trigonal Li$_2$Y$_4$Al$_6$Te$_3$O$_{12}$ [P3m1] | ML-r2SCAN meta-GGA | estimated electronic band gap: 0.6 eV